* triclinic C18H38Cl4PdO4Zn2 in P-1: ML-r²SCAN+rVV10 shifted to the HSE06 gap index of refraction at 589 nm 1.68
* La4EuCd2B2S12 in P-1: ML-DFT (r2SCAN) IR intensity of the most intense mode 1502 km/mol